AgPdTiHf [P4mm, #99] by ML-DFT (r2SCAN) -> formation energy per atom -0.34 eV atom⁻¹
InAu₆Mg [I4/mmm, #139] by ML-r2SCAN+rVV10 -> formation energy per atom -0.25 eV atom⁻¹
Ba3LaTa2Ti2Te8 [Pm] by ML-r2SCAN+rVV10 -> formation energy per atom -1.26 eV atom⁻¹
S₄Ge₃Ni [P-6m2, #187] by ML-DFT (r2SCAN) -> formation energy per atom -0.29 eV atom⁻¹
Sn₂₂H₁₆F₆N₄O₈S₂U [P-1, #2] by ML-r2SCAN+rVV10 -> formation energy per atom -0.90 eV atom⁻¹
Ba2HfSe2Te2 [I4/mmm] by ML-rev-vdW-DF2 -> formation energy per atom -1.65 eV atom⁻¹
NiTlK₂F₆ [R-3, #148] by ML-r2SCAN+U -> formation energy per atom -2.48 eV atom⁻¹
TaZnSi [P-62m] by ML-DFT (r2SCAN) -> formation energy per atom -0.19 eV atom⁻¹